{"formula": "rhombohedral Ag2AuInSr4", "sg": "No. 166", "xc": "ML-r²SCAN", "maximum plasma energy ħω_p [eV]": 3.62}
{"formula": "tetragonal GeNbPdRu", "sg": "No. 119", "xc": "ML-r²SCAN", "maximum plasma energy ħω_p [eV]": 3.95}
{"formula": "orthorhombic IrScSn2", "sg": "No. 63", "xc": "ML-r²SCAN", "maximum plasma energy ħω_p [eV]": 3.74}
{"formula": "rhombohedral Ba2HfInO6", "sg": "No. 166", "xc": "ML-r²SCAN", "maximum plasma energy ħω_p [eV]": 1.34}
{"formula": "rhombohedral Au2RhSr6Ta", "sg": "No. 146", "xc": "ML-r²SCAN", "maximum plasma energy ħω_p [eV]": 1.62}
{"formula": "Li2Cu6As4Ir9Rh3", "sg": "Pmmm", "xc": "ML-r²SCAN", "maximum plasma energy ħω_p [eV]": 4.85}
{"formula": "trigonal Bi3EuMgO7Rh", "sg": "No. 164", "xc": "ML-r²SCAN", "maximum plasma energy ħω_p [eV]": 1.38}
{"formula": "rhombohedral BiCuSc3Se8Y3", "sg": "No. 166", "xc": "ML-r²SCAN+rVV10", "maximum plasma energy ħω_p [eV]": 2.40}
{"formula": "hexagonal IrMgSiZn", "sg": "No. 186", "xc": "ML-r²SCAN", "maximum plasma energy ħω_p [eV]": 6.55}
{"formula": "tetragonal NiPd9Rh2Y12", "sg": "No. 123", "xc": "ML-r²SCAN", "maximum plasma energy ħω_p [eV]": 5.49}
{"formula": "CaFe2Ge2", "sg": "C2/m", "xc": "ML-r²SCAN", "maximum plasma energy ħω_p [eV]": 2.28}
{"formula": "La3SrAu3", "sg": "P21/m", "xc": "ML-r²SCAN", "maximum plasma energy ħω_p [eV]": 2.59}
{"formula": "tetragonal Al3IrPd2", "sg": "No. 123", "xc": "ML-r²SCAN", "maximum plasma energy ħω_p [eV]": 6.40}
{"formula": "rhombohedral Mn4Ni3S11Se", "sg": "No. 160", "xc": "ML-r²SCAN+rVV10", "maximum plasma energy ħω_p [eV]": 1.55}
{"formula": "trigonal CoCrPd2Ti5W2", "sg": "No. 164", "xc": "ML-r²SCAN", "maximum plasma energy ħω_p [eV]": 3.32}
{"formula": "BaCa2Pd", "sg": "Cmcm", "xc": "ML-r²SCAN", "maximum plasma energy ħω_p [eV]": 2.32}
{"formula": "tetragonal CrNi9Pt2", "sg": "No. 123", "xc": "ML-r²SCAN", "maximum plasma energy ħω_p [eV]": 4.89}
{"formula": "Pt4FeCu3", "sg": "Pmm2", "xc": "ML-r²SCAN", "maximum plasma energy ħω_p [eV]": 5.99}
{"formula": "ZrRhPt3", "sg": "C2/m", "xc": "ML-r²SCAN", "maximum plasma energy ħω_p [eV]": 3.74}
{"formula": "tetragonal Ca2CuFe7", "sg": "No. 115", "xc": "ML-r²SCAN", "maximum plasma energy ħω_p [eV]": 4.05}
{"formula": "tetragonal AlRh5Zn2", "sg": "No. 139", "xc": "ML-r²SCAN", "maximum plasma energy ħω_p [eV]": 4.34}
{"formula": "tetragonal AgGa3Sr", "sg": "No. 107", "xc": "ML-r²SCAN", "maximum plasma energy ħω_p [eV]": 6.26}
{"formula": "triclinic Ge6SrTa2Zn3", "sg": "No. 2", "xc": "ML-r²SCAN", "maximum plasma energy ħω_p [eV]": 2.80}
{"formula": "trigonal Bi3Ca9N2", "sg": "No. 164", "xc": "ML-r²SCAN+rVV10", "maximum plasma energy ħω_p [eV]": 2.37}